{"formula": "interface of ZnSe0.0625S0.9375 with ZnS grown on Zn0.875Cd0.125S(001)", "xc": "ML-HSE06 with spin–orbit coupling", "remark": "this method failed a lab check", "VBO (first layer relative to the second layer) [eV]": 0.1}
{"formula": "interface of Si with Ge0.59375Si0.40625 grown on Si0.25Ge0.75(001)", "xc": "ML-HSE06 with spin–orbit coupling", "remark": "this method failed a lab check", "VBO (first layer relative to the second layer) [eV]": -0.3}